Estimates for ideal, clean interfaces

## film of monoclinic CuAl (10-1) on PbFCl-type LaSF (001)
ML-predicted r2SCAN+rVV10 results
remark: this method failed a lab check: work of separation
work of separation: 1.04 J/m2

## film of body-centered cubic W (110) on NaCl-type GdSb (100)
ML-predicted r2SCAN+rVV10 results
work of separation: 2.95 J/m2

## film of hexagonal Pt2Ge (10-11) on body-centered cubic Nb (100)
ML-predicted r2SCAN+rVV10 results
work of separation: 4.97 J/m2

## film of MgCu2-type HfMo2 (100) on monoclinic HfSe3 (10-1)
ML-predicted r2SCAN+rVV10 results
remark: this method failed a lab check: work of separation
work of separation: 3.4 J/m2